Estimates for ideal, clean interfaces

Calculations on a rhombohedral Sr$_2$NI (0001)/trigonal AgScSe$_2$ (10-10) stack with ML-predicted r²SCAN+rVV10 yield a work of separation of 0.98 J/m².

Calculations on a hexagonal AlN (11-20)/rhombohedral BiAlO$_3$ (11-20) stack with ML-predicted r²SCAN+rVV10 yield a work of separation of 2.43 J/m².

With ML-predicted r²SCAN+rVV10, we obtain for a hexagonal Sc$_5$Si$_3$ (0001)/body-centered cubic Nb (111) stack a work of separation of 3.71 J/m².

With ML-predicted r²SCAN+rVV10, we obtain for Fd-3m Ti2C(100) on P63/mmc Be(0001) a work of separation of 3.02 J/m².